monoclinic In₂Mg₂O₅ (space group C2)
functional: ML-r2SCAN
static dielectric constant ε_0: 11.3

hexagonal MoCaN₂ (space group P6₃/mmc)
functional: ML-r2SCAN
static dielectric constant ε_0: 18.5

orthorhombic GaLiCs₂As₂ (space group Ibam)
functional: ML-r²SCAN and r²SCAN+rVV10
static dielectric constant ε_0: 11.8

BaSrCa2Fe4SiO12 (space group P-1)
functional: ML-r²SCAN0
static dielectric constant ε_0: 13.1

rhombohedral bismuth bromide (space group R3̄)
functional: ML-r²SCAN and r²SCAN+rVV10
static dielectric constant ε_0: 11.4

cubic ordered Sn₀.₅Ge₀.₅S (space group P2₁3)
functional: ML-r²SCANh
static dielectric constant ε_0: 19.2

triclinic Al₃BeTe₄HSe (space group P1̄)
functional: ML-r²SCAN and r²SCAN+rVV10
static dielectric constant ε_0: 8.2

Ba3SrCa2O6 (space group P3121)
functional: ML-r2SCAN
static dielectric constant ε_0: 23.5

trigonal V₂TmRb₃O₈ (space group P3̄m1)
functional: ML-r2SCAN
static dielectric constant ε_0: 11.9

triclinic Ag₈TeMo₂WO₁₆ (space group P1)
functional: ML-r²SCAN and HSE06
static dielectric constant ε_0: 15.0

Fr4Rb2TePdF13 (space group P21/m)
functional: ML-r²SCAN and HSE06
static dielectric constant ε_0: 7.4

Zr(PO4)F (space group Pnma)
functional: ML-r2SCAN
static dielectric constant ε_0: 9.7

rhombohedral Sr₂FrIO₆ (space group R3)
functional: ML-r²SCAN, with HSE06's ε∞
static dielectric constant ε_0: 9.5

BaMgMo3O8 (space group P63mc)
functional: ML-r²SCAN+U+rVV10 and HSE06
static dielectric constant ε_0: 13.1

LaGaTeO6 (space group P-31c)
functional: ML-r²SCAN+rVV10
static dielectric constant ε_0: 13.9

Ba3PN (space group Pm-3m)
functional: ML-r²SCAN and r²SCAN+rVV10
static dielectric constant ε_0: 94

CdV3O6 (space group P1)
functional: ML-r²SCAN+U and HSE06
static dielectric constant ε_0: 17.4

triclinic CuLi₃B₃O₇ (space group P1̄)
functional: ML-r²SCAN, with HSE06's ε∞
static dielectric constant ε_0: 5.55

monoclinic copper titanate (space group C2/m)
functional: ML-HSE06
static dielectric constant ε_0: 22.0

triclinic NbLa₃O₇ (space group P1̄)
functional: ML-r2SCAN
static dielectric constant ε_0: 42.7

triclinic HfK₄O₄ (space group P1̄)
functional: ML-r2SCAN
static dielectric constant ε_0: 6.8

Mg4Si4Sn2BAs9 (space group I-4)
functional: ML-r2SCAN
static dielectric constant ε_0: 12.2

monoclinic CuSrLiO₂ (space group C2/c)
functional: ML-r2SCAN
static dielectric constant ε_0: 10.9

monoclinic BiAg₂YS₄ (space group P2/m)
functional: ML-r²SCAN+U and HSE06
static dielectric constant ε_0: 50.6